Calculated results with some random noise added

Task: estimate the approximate HSE06 result for the Mg(Hf)–N(O) pair in monoclinic HfO2.
Answer: (+/0) level relative to the valence band maximum 2.78 eV

Q: What does approximate HSE06 give for the Mg(Zr)–H(i) pair in monoclinic ZrO2 (space group P21/c) (remark: the host may rearrange around Mg_Zr–H_i(+1))?
A: The complex binding energy (positive means attraction) for Mg(Zr)^{×} + H(i)^{•} → (Mg(Zr)–H(i))^{•} is 0.7 eV.

Q: What does approximate HSE06 give for the Mg(Ga)–V(As) pair in cubic GaAs?
A: The (0/-) level's depth below the conduction band minimum is 0.13 eV.

Task: estimate the approximate HSE06 result for the V(O)–V(O) pair in α-BeO.
Answer: complex binding energy (positive means attraction) for neutral pair from neutral constituents 0.03 eV